Estimates for ideal, clean interfaces

Within ML-predicted r²SCAN+rVV10, hexagonal Ti(10-10) deposited on tetragonal LaOF(001) (remark: this method failed a lab check: work of separation) is found to have a work of separation of 1.56 J/m².